Estimates, from a fitted model

# ML-estimated highest phonon frequency [cm⁻¹]; ML-estimated volume per atom [Å³ per atom]; ML-estimated Debye temperature Θ_D [K]; ML-estimated rigidity modulus [GPa]
Cs5Sb2PtCl13 is 320 32.0 140 7.2
SiV is 490 13.20 650 113
AlVSe4 is 420 24.3 190 13.5
K3InP2 is 290 31.5 230 11.3
Ru7O12Cu is 700 10.28 490 78
InYb3Na3PS10 is 480 23.1 240 18.0
Ga3SbAs2 [F-43m] is 260 24.4 310 41.7
WZnPb2Se6 is 290 26.0 160 14.3
Mg3Te2WO10 is 910 13.17 370 39.3
K2LiInCl6 is 330 25.4 230 11.1
Zn0.98Mn0.02Te is 190 28.2 220 22.6
Tb5Sn2Sb2 is 180 27.6 220 36.0
Sr2SiCN4 is 2000 14.95 330 24.0
FeH2 [P4_2/mnm] is 1700 6.23 640 70
SbSOCl9 is 920 27.4 140 4.32
Nb4GeS8 is 440 19.19 350 51
Al3SmB4Se12 is 830 22.9 230 17.6
BaRe2O8 is 1000 16.40 210 15.2
Cs2PdBr4 is 240 41.8 110 5.1
CaHfGe3O9 is 920 13.52 420 44.3
CaSi2Y2O8 is 980 12.77 560 61
BiCaO2F [P4/nmm] is 610 15.63 280 30.5
Ru4Ni3S12 [Im-3] is 420 15.24 380 55
Ba2Re2O7 is 690 13.79 380 66